Estimates from a network trained on simulations for materials that may not exist:

## tetragonal La2CaSbN (#123)
ML-GGA-PBEsol results
intrinsic resistivity at 300 K: 37.2 μΩ·cm

## orthorhombic ReTi (#63)
ML-PBEsol + SOC results
intrinsic resistivity at 300 K: 15.5 μΩ·cm

## tetragonal InRuSc2 (#123)
ML-r²SCAN results
intrinsic resistivity at 300 K: 13.5 μΩ·cm

## orthorhombic Ni9In9Mn4Zr2 (#69)
ML-r²SCAN results
intrinsic resistivity at 300 K: 59 μΩ·cm

## SmGd2Hf3Ge3 (P63/mmc)
ML-GGA-PBEsol results
intrinsic resistivity at 300 K: 83 μΩ·cm

## orthorhombic In2Ta2HfB9 (#51)
ML-r²SCAN results
intrinsic resistivity at 300 K: 14.8 μΩ·cm

## tetragonal Nb3S (#121)
ML-r²SCAN results
intrinsic resistivity at 300 K: 185 μΩ·cm

## orthorhombic La4SbTeS2 (#74)
ML-r²SCAN results
intrinsic resistivity at 300 K: 42.1 μΩ·cm

## orthorhombic RePbO4 (#63)
ML-GGA-PBEsol results
intrinsic resistivity at 300 K: 29.4 μΩ·cm

## orthorhombic RhYSi (#62)
ML-GGA-PBEsol results
intrinsic resistivity at 300 K: 51 μΩ·cm

## trigonal Sn2PtNi (#164)
ML-r²SCAN results
intrinsic resistivity at 300 K: 7.4 μΩ·cm

## rhombohedral Ti3MnTe6 (#148)
ML-r²SCAN results
intrinsic resistivity at 300 K: 136 μΩ·cm

## rhombohedral Hf2YS2 (#166)
ML-r²SCAN results
intrinsic resistivity at 300 K: 51 μΩ·cm

## L12 Pt3Pd
ML-r²SCAN results
intrinsic resistivity at 300 K: 10.7 μΩ·cm

## monoclinic V3HfNa9N7 (#6)
ML-GGA-PBEsol results
intrinsic resistivity at 300 K: 20.2 μΩ·cm

## CaYV2Mo2C2 (Pm)
ML-r²SCAN results
intrinsic resistivity at 300 K: 44.7 μΩ·cm

## Y3Ga4P4 (Immm)
ML-r²SCAN results
intrinsic resistivity at 300 K: 42.2 μΩ·cm

## Ni3InC (P63/mmc)
ML-r²SCAN results
intrinsic resistivity at 300 K: 25.6 μΩ·cm

## orthorhombic FeMnGe (#62)
ML-GGA-PBEsol results
intrinsic resistivity at 300 K: 38.0 μΩ·cm

## orthorhombic AlLa2 (#62)
ML-GGA-PBEsol results
intrinsic resistivity at 300 K: 172 μΩ·cm

## triclinic Ir3Ga8In5Sc6 (#2)
ML-GGA-PBEsol results
intrinsic resistivity at 300 K: 70 μΩ·cm

## monoclinic TaCu7Bi7H4W (#13)
ML-r²SCAN results
intrinsic resistivity at 300 K: 46.1 μΩ·cm

## hexagonal AuMn2C (#194)
ML-r²SCAN results
intrinsic resistivity at 300 K: 39.5 μΩ·cm

## La2Ni2In (P4/mbm)
ML-r²SCAN results
intrinsic resistivity at 300 K: 71 μΩ·cm